Predictions of a model fitted to DFT for possibly hypothetical materials (not simulated directly).

Calculations on N on S's site in WS2 in P63/mmc with ML-r²SCAN (remark: further charges may be stable) yield a transition level above valence band (0/-1) of 0.1 eV.
With ML-r2SCAN+rVV10, we obtain for a neutral V_Ga center in Mg₅In₂Ga₃Cu₁₀Te₂₀ in P2₁/m (Ga-rich limit) a formation energy of 1.7 eV.